ML-r2SCAN predicts that the (105) surface of TaOsAl2 (I4/mmm) has a work function Φ of 4.5 eV.

ML-r2SCAN gives crystalline W3Sn/a-Al2O3, interfacial oxygen 7 nm⁻² (remark: a learned potential made the glass; this method failed a lab check) a metal gate effective work function of 5.0 eV.

ML-r2SCAN gives a dilute Sb impurity in hexagonal hafnium (No. 194) a solution energy relative to the elemental solute of -0.9 eV.

ML-HSE06 + SOC predicts that the Ga0.1875Al0.8125N/Zn0.8125Cd0.1875O interface, pseudomorphic on ZnO(0001) (remark: this method failed a lab check) has a ΔEv (Al0.8125Ga0.1875N relative to Cd0.1875Zn0.8125O) of -0.5 eV.

ML-r2SCAN+rVV10 gives P6_3/mmc V2AlC (0001) on P-3m1 GeS2 (0001) (remark: this method failed a lab check) an interface separation energy of 4.0 J m⁻².

ML-r2SCAN gives a (01-18) slab of rhombohedral sodium scandium uranium sulfide (Na4Sc3US8) (No. 166) a surface formation energy of 0.5 J m⁻².

ML-r2SCAN+rVV10 gives amorphous lanthanum strontium zirconium oxynitride (Sr/(La+Sr+Zr) = 0.26, Zr/(La+Sr+Zr) = 0.07, N/(N+O) = 0.61) (remark: a learned potential made the glass) a per-atom formation energy of -2.1 eV per atom.

ML-r2SCAN+U gives orthorhombic barium erbium cobalt oxide (BaEr2CoO5) (No. 62) a mh* of 20 m0.